{"compound": "Nd2Cu2SiO7", "space_group": "P-421m", "method": "ML-DFT-r2SCAN", "absolute value of the hydrostatic piezoelectric charge coefficient [pC/N]": 0.1}
{"compound": "LuGa2N3", "space_group": "Cmc2_1, #36", "method": "ML-DFT-r2SCAN", "absolute value of the hydrostatic piezoelectric charge coefficient [pC/N]": 0.6}
{"compound": "Mg4ZnSe5", "space_group": "I-4, #82", "method": "ML-r2SCAN+rVV10 and r2SCAN", "absolute value of the hydrostatic piezoelectric charge coefficient [pC/N]": 0.0}
{"compound": "Sc3Nb(O2)4", "space_group": "I-42m", "method": "ML-DFT-r2SCAN", "absolute value of the hydrostatic piezoelectric charge coefficient [pC/N]": 0.0}